Estimates from a network trained on simulations for materials that may not exist:

At the ML-DFT (r2SCAN) level, RuSr4 (No. 15) shows a resistivity times mean free path of 40 ×10⁻¹⁶ Ω m².
At the ML-DFT (r2SCAN) level, Zn3Co2 (No. 43) shows a resistivity times mean free path of 16 ×10⁻¹⁶ Ω m².
According to ML-DFT (r2SCAN), ZnGa8FePd (P-3m1) has a resistivity times mean free path of 16 ×10⁻¹⁶ Ω m².
At the ML-r2SCAN+rVV10 level, ScCu2Te3 (No. 44) shows a resistivity times mean free path of 28 ×10⁻¹⁶ Ω m².